Rough figures, taken from calculations and perturbed at random

- polar orthorhombic HfO2, magnesium substituting for hafnium: approximate HSE06 (remark: the host may rearrange around Mg_Hf(0)) 0/-2 thermodynamic level (from VBM) 1.01 eV
- 3C-SiC [F-43m], Al on Si's site next to B on Si's site: approximate HSE06 binding energy associated with Al_Si(-1) + B_Si(-1) → Al_Si–B_Si(-2) -0.96 eV